## trigonal LaYGa2O6 (lanthanum yttrium gallium oxide) in P-31m, Y vacancy, in the growth that favours it most
ML-r2SCAN with HSE06 band edges results
remark: further charges may be stable
defect formation energy with EF halfway between the VBM and CBM: 2.22 eV

## rhombohedral Rb-K-Ag-Bi compound Rb2KAg3Bi2 in R-3m, temperature: 300
ML-r2SCAN+rVV10 results
average lattice thermal conductivity κL at room temperature without isotope scattering (Boltzmann transport equation, r2SCAN): 0.54 W m-1 K-1